AlPSe [Pbca] by ML-r2SCAN meta-GGA → valence-band hole effective mass 1.15 mₑ
Al2Ba3F12 [Pnnm], S dopant on a F site (S(F)) by ML-r2SCAN with HSE06 band edges (remark: further charges may be stable) → (1+/0) defect level above the top of the valence band 3.59 eV
Ga2O12PbSnV2 [P-1], at T = 300 K by ML-r2SCAN+U → isotopically pure κ_ph 4.2 W/mK
monolayer WSi2N4 on PtTe2 by ML-r2SCAN+rVV10 → unrelaxed interfacial cleavage energy 0.28 J m⁻²
Bi4F4H2O5 [I-4], interstitial F (F(i)) by ML-r2SCAN with HSE06 band edges (remark: further charges may be stable) → (0/1−) defect level above the top of the valence band 1.01 eV
AgNaO [I4/mmm] by ML-r2SCAN, quasi-harmonic to first order → r2SCAN-calculated average linear thermal expansivity at T = 300 K 16.0 ppm/°C
HfNi2O6Pd [Pmm2] by ML-r2SCAN+U and HSE06 → ε_∞ 6.15
Pm-3m VIr3(100) on Fm-3m SrO(100) by ML-r2SCAN+rVV10 with HSE06 band edges (remark: this method failed a lab check) → barrier height Φ_Bn 0.88 eV